Estimated by a model fitted to DFT

theta-Al2O3 in C2/m, complex of germanium on the aluminum site and a sodium atom at an interstitial site by ML-predicted HSE06 (remark: shallow levels aren't counted) => position of the +2/0 level above the VBM 4.45 eV
monoclinic HfO2, V_Hf defect and one K atom in an interstitial position on neighbouring sites by estimated HSE06 => neutral complex dissociation energy 6.07 eV
4H-SiC, In on Si's site next to P on C's site by surrogate HSE06 => Fermi-level-dependent binding energy at the conduction band's bottom 0.38 eV